Output of a DFT surrogate (not simulated directly).

ML-r2SCAN on a learned potential's paths run on FeGa4 (Pnnm), gallium vacancy diffusion, path: the easiest finished: diffusion barrier = 0.44 eV
ML-r2SCAN on a learned potential's paths run on Ca2Pd7GaHf3 (I-4m2), calcium vacancy diffusion, path: the easiest finished: diffusion barrier = 0.94 eV
ML-r2SCAN on a learned potential's paths run on InLiOTe (P4/nmm), lithium vacancy diffusion, ion charge: 1, path: the easiest finished: diffusion barrier = 0.51 eV
ML-r2SCAN on a learned potential's paths run on NaHgF3 (Pm-3m), fluorine hopping between interstitial positions, ion charge: -1, path: the easiest finished: diffusion barrier = 0.16 eV
ML-HSE06 on a learned potential's paths run on SrOs2O6 (P-31m), Sr migration by the interstitial mechanism, charge: 2, path: the easiest finished: diffusion barrier = 0.92 eV
ML-r2SCAN+rVV10 on a learned potential's paths run on BaCu4Se3 (Cmcm), barium hopping between interstitial positions, ion charge: 2, path: the easiest finished: diffusion barrier = 1.05 eV
ML-r2SCAN on a learned potential's paths run on TiMnIrGa (I-4m2), manganese hopping between interstitial positions, ion charge: 2, path: the easiest finished: diffusion barrier = 0.59 eV
ML-r2SCAN on a learned potential's paths run on Sn(OH)Cl (C2/m), H migration by the vacancy mechanism, charge: 3, path: the easiest finished: diffusion barrier = 0.50 eV
ML-r2SCAN+U on a learned potential's paths run on Cd2V2O7 (P-1), Cd migration by the vacancy mechanism, charge: 3, path: the easiest finished: diffusion barrier = 1.07 eV
ML-r2SCAN+rVV10 on a learned potential's paths run on SrMgBe4As4 (P-3m1), Be migration by the interstitial mechanism, charge: 3, path: the easiest finished: diffusion barrier = 0.64 eV
ML-r2SCAN+rVV10 on a learned potential's paths run on Ag4P3Se4 (P-1), selenium vacancy diffusion, path: the easiest finished: diffusion barrier = 0.92 eV
ML-HSE06 on a learned potential's paths run on C15H16O4S (P-1), S migration by the interstitial mechanism, charge: 2, path: the easiest finished: diffusion barrier = 0.73 eV
ML-r2SCAN on a learned potential's paths run on C4H6O2S4 (P-1), carbon vacancy diffusion, ion charge: 2, path: the easiest finished: diffusion barrier = 0.96 eV
ML-r2SCAN+U on a learned potential's paths run on KCuVF7 (Cc), fluorine vacancy diffusion, ion charge: -1, path: the easiest finished: diffusion barrier = 0.13 eV
ML-r2SCAN+rVV10 on a learned potential's paths run on Bi2S3 (bismuth(III) sulfide) (R-3), bismuth vacancy diffusion, ion charge: 3, path: the easiest finished: diffusion barrier = 1.06 eV
ML-r2SCAN on a learned potential's paths run on Ni4InGaO7 (P63/mmc), Ni migration by the interstitial mechanism, charge: 2, path: the easiest finished: diffusion barrier = 1.06 eV
ML-HSE06 on a learned potential's paths run on BaWO4 (I41/a), Ba migration by the vacancy mechanism, charge: 2, path: the easiest finished: diffusion barrier = 1.48 eV
ML-r2SCAN on a learned potential's paths run on Zn2HfTiO6 (Fm-3m), oxygen vacancy diffusion, ion charge: -2, path: the easiest finished: diffusion barrier = 0.68 eV
ML-r2SCAN+rVV10 on a learned potential's paths run on In8BiAs7 (F-43m), bismuth hopping between interstitial positions, ion charge: 3, path: the easiest finished: diffusion barrier = 0.48 eV
ML-r2SCAN+U on a learned potential's paths run on FeP2O6 (Pbcn), iron vacancy diffusion, ion charge: 2, path: the easiest finished: diffusion barrier = 1.51 eV
ML-HSE06 on a learned potential's paths run on Cr2GeO5 (P-1), O migration by the vacancy mechanism, charge: 1, path: the easiest finished: diffusion barrier = 1.26 eV
ML-r2SCAN+rVV10 on a learned potential's paths run on BaLa3O4 (P63/mmc), barium hopping between interstitial positions, path: the easiest finished: diffusion barrier = 0.52 eV
ML-r2SCAN on a learned potential's paths run on Ra2Sn (P212121), Sn migration by the vacancy mechanism, path: the easiest finished: diffusion barrier = 1.48 eV
ML-HSE06 on a learned potential's paths run on Sc2O3 (Ia-3), Sc migration by the vacancy mechanism, charge: 3, path: the easiest finished: diffusion barrier = 2.27 eV
ML-HSE06 on a learned potential's paths run on SnSe2 (tin(IV) selenide) (R-3m), selenium vacancy diffusion, ion charge: -2, path: the easiest finished: diffusion barrier = 1.11 eV
ML-r2SCAN on a learned potential's paths run on Ti2Ir3 (Pnma), iridium vacancy diffusion, path: the easiest finished: diffusion barrier = 2.05 eV
ML-r2SCAN on a learned potential's paths run on DyPtP (P-6m2), platinum hopping between interstitial positions, path: the easiest finished: diffusion barrier = 0.80 eV
ML-r2SCAN on a learned potential's paths run on Ba2ZrO4 (I4/mmm), barium vacancy diffusion, ion charge: 2, path: the easiest finished: diffusion barrier = 1.64 eV
ML-HSE06 on a learned potential's paths run on TlBiP2S7 (C2/c), sulfur vacancy diffusion, ion charge: -2, path: the easiest finished: diffusion barrier = 0.81 eV
ML-r2SCAN on a learned potential's paths run on MgZrO3 (magnesium zirconate) (Pnma), magnesium vacancy diffusion, ion charge: 2, path: the easiest finished: diffusion barrier = 2.40 eV
ML-r2SCAN on a learned potential's paths run on La3NbO7 (Cmcm), lanthanum vacancy diffusion, ion charge: 3, path: the easiest finished: diffusion barrier = 1.75 eV
ML-r2SCAN on a learned potential's paths run on Sr7Zr2PtO13 (P1), oxygen vacancy diffusion, ion charge: -2, path: the easiest finished: diffusion barrier = 1.09 eV